Surrogate-model predictions

crystal & symmetry & case & functional & remark & result \\
\hline
Al2O3 & R-3c & Li migration by the vacancy mechanism, corundum, on Al's site, paired with a vacancy of Al, charge -5 & ML-estimated r2SCAN & - & migration barrier 2.2 eV \\
Hf0.5Zr0.5O2 in hafnia's polar orthorhombic form, with Hf and Zr in alternate (001) planes & - & Ti on Hf's site next to W on Zr's site & ML-HSE06 & - & complex binding energy, Ti_Hf(+1) + W_Zr(+2) → Ti_Hf–W_Zr(+3) 0.08 eV \\
wurtzite GaN & - & one Cl atom in place of a host N atom in the first coordination shell of Cd on the Ga sublattice & ML-predicted HSE06 & - & neutral-state association energy 3.79 eV \\
monoclinic hafnium(IV) oxide & - & barium at the hafnium position complexed with interstitial vanadium & ML-estimated HSE06 & shallow levels aren't counted & transition level below conduction band (+3/+1) 4.95 eV \\
α-quartz SiO2 & - & nearest-neighbour configuration of the F interstitial and one Sb atom in place of a host Si atom & ML-estimated HSE06 & - & energy lowering upon pairing, Sb_Si(+1) + F_i(-1) → Sb_Si–F_i(0) 2.09 eV \\
InGaZnO4 & P2/m & vacant Ga site in the first coordination shell of P on the Zn sublattice, an ordered alloy & estimated HSE06 & - & charge-conserving binding energy for P_Zn(+3) + v_Ga(-1) → P_Zn–v_Ga(+2) 1.9 eV \\
GaP & F-43m & W migration by the interstitial mechanism, zinc-blende, charge +2 & ML-predicted HSE06 & - & long-range migration barrier 1.37 eV \\
wurtzite AlN & - & complex of a Si atom occupying an Al site and a Cr_i interstitial & ML-HSE06 & shallow levels aren't counted & thermodynamic +3/+2 level above the valence band 1.22 eV \\
zinc-blende InP & F-43m & Ge on the In sublattice and the P monovacancy side by side & surrogate HSE06 & shallow levels aren't counted & transition level above valence band (+2/0) 0.75 eV \\
monoclinic ZrO2 & P21/c & F on O's site next to interstitial Ni & ML-estimated HSE06 & - & stabilization energy of the pair in F_O(+1) + Ni_i(-1) → F_O–Ni_i(0) 0.47 eV \\
wurtzite ZnO & - & nearest-neighbour pair of Ta substituting for Zn and the Be interstitial & ML-HSE06 & - & stabilization energy of the pair in Ta_Zn(+1) + Be_i(+2) + 2 e⁻ → Ta_Zn–Be_i(+1) -0.32 eV \\
zinc-blende GaAs & F-43m & Be in place of one Ga atom next to a Co atom at an interstitial site & ML-HSE06 & - & binding energy of the pair in charge state 0 0.48 eV \\